Surrogate-model predictions

According to ML-estimated HSE06, interstitial N beside an extra, interstitial Be atom in baddeleyite-type HfO2 (remark: shallow levels aren't counted) has a +3/+1 thermodynamic level (from VBM) of 1.8 eV.

According to ML-predicted HSE06, Hf on W's site next to O on Se's site in bulk 2H-WSe2 (remark: shallow levels aren't counted) has a transition level above valence band (-1/-2) of 0.64 eV.

According to ML-estimated HSE06, a nearest-neighbor pair of a Na_i interstitial and substitutional C on the B sublattice in cubic BN (remark: shallow levels aren't counted) has a +2/0 thermodynamic level (from VBM) of 3.71 eV.

At the ML-HSE06 level, As on the O site next to substitutional S on the O sublattice in rutile SnO2 (remark: shallow levels aren't counted) shows a thermodynamic +3/+1 level above the valence band of 1.46 eV.

According to surrogate HSE06, a complex of the V_Zr defect and La on the Zr sublattice at nearest-neighbour separation in monoclinic ZrO2 (P21/c) (remark: shallow levels aren't counted) has a -3/-5 level, VBM-referenced of 2.4 eV.

At the estimated HSE06 level, interstitial F next to interstitial N in α-quartz SiO2 (remark: shallow levels aren't counted) shows a 0/-1 charge-state transition energy above the VBM of 4.68 eV.

According to ML-estimated HSE06, the Ge_Si-Si_i pair in 4H-SiC (remark: shallow levels aren't counted) has a transition level above valence band (+2/+1) of 2.08 eV.

According to estimated HSE06, a complex of an extra Cu atom between lattice sites and substitutional Te on the Ge site at nearest-neighbour separation in germanium (remark: shallow levels aren't counted) has a thermodynamic charge transition level (+3/+1) from the valence band of 0.46 eV.